Neural-network predictions for real and hypothetical materials (not first-principles results).

- Hf₃TaPt₂N₆ in P2₁, #4: ML-r²SCAN formation energy -1.3 eV/atom
- Rh₂Pd₉In in P4/mmm, #123: ML-r²SCAN formation energy -0.1 eV/atom